Approximate values: calculated results with some random noise added.

The approximate r2SCAN functional places the energy barrier for three-dimensional migration for diffusion of the Mg_Al-Va_Al complex in Al1 As1 (4- charge state) (remark: The guest and the vacancy have formal charges of one sign, so they may repel, and be kept together only by the definition; In r2SCAN a form with the empty site further from the guest, or the host further rearranged, lies up to 0.3 eV below the lowest compact form; The r2SCAN search in 216 sites also met a path whose top is at only about 1.5 eV) at 1.73 eV.
System: Ni hopping between interstitial positions in As1 Ga1 (1+ charge state, unpaired electrons: 1); functional: approximate r2SCAN; energy barrier for three-dimensional migration: about 0.24 eV.
The E_m in the (0 0 1) plane obtained with approximate r2SCAN for C hopping between interstitial positions in hexagonal B1 N1 (#194, hexagonal, neutral charge state, unpaired electrons: 2) is 1.06 eV.
Evaluating the energy barrier for three-dimensional migration for Pd hopping between interstitial positions in cubic As1 B1 (#216, zinc-blende, neutral charge state) with approximate r2SCAN gives 1.11 eV.
Based on approximate HSE06, the energy barrier for three-dimensional migration for Cu hopping between interstitial positions in cubic B1 N1 (#216, zinc-blende, 1+ charge state) is estimated at about 0.3 eV.
At the approximate r2SCAN level, the energy barrier for three-dimensional migration for Co hopping between interstitial positions in cubic S1 Zn1 (#216, zinc-blende, 2+ charge state, unpaired electrons: 3) is 0.65 eV.
Density functional theory with approximate HSE06 puts the E_m in the (0 0 1) plane for vanadium migration by the interstitial mechanism in SnO (P4/nmm, tetragonal, charge +3) (remark: The search reached its limit of time before it had tried every likely hop, so a lower path is likelier than usual; r2SCAN's barrier changed by +0.93 eV from the smaller supercell to the larger, so it may not be converged in the cell's size; The lowest form's or the saddle's largest moves, in the smaller cell and then in HSE06, add up to over 0.8 Å, so HSE06's value is less sure) at about 1.83 eV.
